1. SnMoInO<sub>6</sub> [P4<sub>2</sub>nm]: ML-r²SCAN E<sub>coh</sub> per atom 5.11 eV atom⁻¹
2. Ba2PdPtCu6 [R-3m]: ML-r²SCAN volume 19.5 Å3/atom